Neural-network predictions

With ML-r2SCAN+U, we obtain for Al2Te2O9(0001) surface (R-3c, no. 167) a tensile surface stress averaged over directions of -1.54 N/m.

Calculations on VMnMgCs3Br11 (C2, no. 5) with ML-r2SCAN+U+rVV10 yield an electron density of states mass of 4.3 m_e.

Calculations on ZnCaSrSbAs (Cmc2_1, no. 36) with ML-r2SCAN+rVV10 and r2SCAN yield a largest longitudinal g of 52 mV m/N.

With ML-r²SCAN, we obtain for In4Co5Hf (P4/mmm, no. 123) a resistivity times mean free path along best axis of 18.2 ×10⁻¹⁶ Ω m².